Neural-network predictions for known or invented materials.

Cr₂Rh₅Mg in Ama2, #40 by ML-DFT-r2SCAN → ΔE_f -0.2 eV per atom
Sr3Mg2In7 in R-3m by ML-DFT-r2SCAN → ΔE_f -0.4 eV per atom
CaYGaGeO₆ in Pm, #6 by ML-DFT-r2SCAN → ΔE_f -2.8 eV per atom
C₂₀H₁₅BrTa₂OU in P1̄, #2 by ML-r2SCAN+rVV10 → ΔE_f -0.2 eV per atom